Surrogate-model predictions

When the CaS(100)/Cs₂ZrCl₆(110) interface is calculated with ML-estimated r2SCAN+rVV10, the ideal work of separation is 0.18 J m⁻².